Values estimated by a neural network for materials that may not exist (not calculations):

| Compound | Method | Remark | E_form [eV/atom] |
|---|---|---|---|
| amorphous As95Sr5 oxynitride with 13% N | ML-r2SCAN | a learned potential made the glass | -1.66 |
| amorphous Si41Te59 | ML-r2SCAN+D3 | a learned potential made the glass | 0.01 |
| amorphous Al34La28Si24Y14 oxide | ML-r2SCAN | a learned potential made the glass | -3.38 |
| Se0.37Ge0.35Te0.17Ga0.11 glass | ML-r2SCAN+D3 | a learned potential made the glass | -0.18 |
| Si0.73Ge0.14Sb0.13 glass | ML-r2SCAN+D3 | a learned potential made the glass | -0.30 |
| amorphous Ge39Si8Se53 | ML-r2SCAN+D3 | a learned potential made the glass | -0.18 |
| amorphous Ge45As16Se39 | ML-r2SCAN+D3 | a learned potential made the glass | -0.05 |
| amorphous Sb12Ge28Te10Se50 | ML-r2SCAN+D3 | a learned potential made the glass | -0.12 |
| amorphous Ga44Al29Sc27 oxide | ML-r2SCAN | a learned potential made the glass | -2.87 |
| Sc0.51Al0.32Si0.17O1.58 glass | ML-r2SCAN | a learned potential made the glass | -3.35 |
| As0.36S0.3Ga0.27Sb0.07 glass | ML-r2SCAN+D3 | a learned potential made the glass | -0.31 |
| Si0.32Y0.3Sc0.25Al0.13O1.66 glass | ML-r2SCAN | a learned potential made the glass | -3.41 |
| amorphous Si97Ti3 oxynitride with 27% N | ML-r2SCAN | a learned potential made the glass | -2.32 |
| amorphous Sb63Mg37 oxynitride with 21% N | ML-r2SCAN | a learned potential made the glass | -1.75 |
| silicon scandium oxynitride glass (Si0.94Sc0.06O1.716N0.17) | ML-r2SCAN | a learned potential made the glass | -2.74 |
| S0.59Si0.25Ge0.12Sb0.04 glass | ML-r2SCAN+D3 | a learned potential made the glass | -0.46 |
| Si0.5Sc0.36Y0.14O1.75 glass | ML-r2SCAN | a learned potential made the glass | -3.30 |
| Al0.49Mg0.26Si0.18Ta0.07O1.53 glass | ML-r2SCAN | a learned potential made the glass | -3.02 |
| S0.43Se0.24Si0.17Ge0.16 glass | ML-r2SCAN+D3 | a learned potential made the glass | -0.39 |
| Se0.47Sb0.27Ge0.26 glass | ML-r2SCAN+D3 | a learned potential made the glass | -0.10 |
| amorphous Ta77Al12Ti11 oxynitride with 37% N | ML-r2SCAN | a learned potential made the glass | -2.11 |
| silicon scandium oxynitride glass (Si0.73Sc0.27O1.178N0.458) | ML-r2SCAN | a learned potential made the glass | -2.52 |
| amorphous S54Y39Ti7 oxynitride with 17% N | ML-r2SCAN | a learned potential made the glass | -2.59 |
| S0.81Sc0.19 glass | ML-r2SCAN+D3 | a learned potential made the glass | -0.57 |
| Si0.57La0.28Al0.15O1.78 glass | ML-r2SCAN | a learned potential made the glass | -3.19 |
| silicon yttrium oxynitride glass (Si0.62Y0.38O1.272N0.359) | ML-r2SCAN | a learned potential made the glass | -2.81 |
| Se0.66As0.23Si0.11 glass | ML-r2SCAN+D3 | a learned potential made the glass | -0.14 |
| silicon magnesium oxynitride glass (Si0.64Mg0.36O1.213N0.285) | ML-r2SCAN | a learned potential made the glass | -2.52 |
| Al0.73Si0.22Ta0.05O1.66 glass | ML-r2SCAN | a learned potential made the glass | -3.06 |
| amorphous Si14As6Se62Te18 | ML-r2SCAN+D3 | a learned potential made the glass | -0.13 |
| Sb0.59As0.29Se0.12 glass | ML-r2SCAN+D3 | a learned potential made the glass | -0.01 |
| Te0.4S0.35Ge0.16Si0.09 glass | ML-r2SCAN+D3 | a learned potential made the glass | -0.20 |